Compound  Space group  System  Functional  Remark  Result
(321)-oriented Pd4Li3Te surface  Im-3m  -  ML-DFT (r2SCAN)  -  work function φ 3.8 eV
crystalline NiW deposited on Al2O3  -  -  ML-DFT (r2SCAN)  a learned potential made the glass  work per unit area to separate the interface without relaxation 2.5 J m-2
Mn2CrSbN  P4/mmm  -  ML-DFT (r2SCAN)  -  room-temperature resistivity 43 μΩ·cm
InScS3  Cmc2_1  magnesium substitutional on indium (Mg_In)  ML-r2SCAN+rVV10 with HSE06 band edges  further charges may be stable  (0/-) level relative to the valence band maximum 0.2 eV
Sn2Hf4Nd2O15  P-1  -  ML-DD-r2SCANH with spin-orbit coupling  4f levels left out  estimated electronic band gap 6.3 eV
Ti5Zn4GaCo2  I-42d  Ti and Co on each other's sites, charge: 0  ML-DFT (r2SCAN)  -  defect formation energy E_form of a closely spaced antisite pair 1.2 eV
(10-11)-oriented MoNb2O6 surface  P-31m  -  ML-r2SCAN+rVV10  -  specific surface energy 1.3 J m-2
LaRh (010)/rhombohedral Ga2O3 (0001) interface  -  -  ML-r2SCAN+rVV10 with HSE06 band edges  this method failed a lab check  electron barrier height 0.5 eV
(100)-oriented CoGa3O6 surface  Cmc2_1  from the bulk band edges  ML-hybrid DFT (HSE06)  -  VBM depth below vacuum 8.3 eV
Y (0001) in contact with BaF2 (111)  -  -  ML-r2SCAN+rVV10 with HSE06 band edges  -  electron barrier height 1.5 eV
Te  R-3m  dilute Ba solute  ML-r2SCAN+rVV10  -  solution energy referenced to the solute's elemental chemical potential -2.8 eV
crystalline Hf3IrC4 deposited on ZrO2  -  -  ML-DFT (r2SCAN)  a learned potential made the glass  work per unit area to separate the interface without relaxation 2.3 J m-2